Estimates, from a fitted model

Columns: ML-estimated atomic volume [Å³]; ML-estimated shear modulus G [GPa]; ML-estimated bulk modulus [GPa]; ML-estimated fusion temperature [K]
TlInFe2As2Se8 | 26 14.0 27.5 828
KP3Cu5O13 | 11.7 40.6 72 1291
ZnH4O2I2 | 18.3 6.9 14.4 519
magnesium hexafluoroantimonate | 13.6 19.7 22.0 607
Ca2Nd4SnC4S17 | 22 20.1 45.8 1151
tetragonal BaCuSbF [P4/nmm, tetragonal] | 22 22.7 54 1269
CsAuBr4 | 36 4.68 10.7 566
MgTl2SiSe4 | 27 13.3 28.0 1060